Surrogate-model predictions for known or invented materials:

Cu (Fm-3m, #225), isolated Rh impurity by ML-r2SCAN meta-GGA → heat of solution ΔH_sol from the pure element 0.00 eV